Machine-learning estimates, not calculations

Q: What does ML-estimated HSE06 give for interstitially diffusing S [-2] in GaAs (zinc-blende)?
A: The activation energy for migration is 1.04 eV.

Q: What does ML-estimated r2SCAN give for the interstitial Sn atom carrying total charge 0 in ZnS (zinc-blende)?
A: The migration energy is 0.79 eV.

Task: estimate the ML-predicted HSE06 result for Ca at a site normally held by Zn and an extra Be atom between lattice sites on neighbouring sites in zinc-blende ZnSe (space group F-43m).
Answer: fixed-charge binding energy (q = +2) 0.24 eV

Task: estimate the ML-HSE06 result for substitutional Sc on the Be site adjacent to C at a site normally held by O in alpha-BeO (remark: shallow levels aren't counted).
Answer: location of ε(-1/-3) above the valence band edge 9.25 eV

Q: What does surrogate r2SCAN give for interstitially diffusing Cr in the +2 charge state in SiC (4H)?
A: The migration enthalpy is 2.98 eV.

Task: estimate the ML-estimated HSE06 result for mobile interstitial Cr in charge state +3 in Ge (diamond-cubic).
Answer: migration barrier 0.95 eV

Q: What does ML-predicted r2SCAN give for Te hopping via vacancies in C (space group Fd-3m) (diamond-cubic, on C's site, paired with a vacancy of C, charge -2)?
A: The long-range migration barrier is 9.89 eV.

Task: estimate the ML-predicted HSE06 result for the Sc-on-Zr substitution directly beside Zn at a site normally held by Zr in m-ZrO2.
Answer: binding energy (positive if they attract) (Sc_Zr(-1) + Zn_Zr(-2) → Sc_Zr–Zn_Zr(-3)) -0.25 eV

Task: estimate the ML-predicted HSE06 result for a C_O substitution paired with an Y vacancy in cubic Y2O3 (space group Ia-3).
Answer: binding energy of the pair in charge state +3 5.74 eV

Task: estimate the ML-estimated HSE06 result for Li on Zr's site next to Ti on Zr's site in zircon (ZrSiO4).
Answer: neutral-state association energy 0.24 eV

Task: estimate the estimated HSE06 result for W at a Hf site beside a Fe_Hf substitution in monoclinic HfO2.
Answer: binding energy at E_F = mid-gap 0.54 eV

Q: What does surrogate r2SCAN give for W on interstitial sites with charge +3 in InGaZnO4 (space group P2/m) (ordered crystalline)?
A: The diffusion barrier is 1.24 eV.